{"compound": "titanium aluminum carbide 312/β-Ga2O3(100)", "method": "ML-r2SCAN with HSE06 band edges", "remark": "this method failed a lab check", "electron barrier [eV]": 0.0}
{"compound": "orthorhombic YZr3Ti9BrO25", "space_group": "Pmmm, orthorhombic", "method": "ML-r2SCAN, quasi-harmonic to first order", "mean linear thermal expansion at 300 K by r2SCAN [10⁻⁶/K]": 8}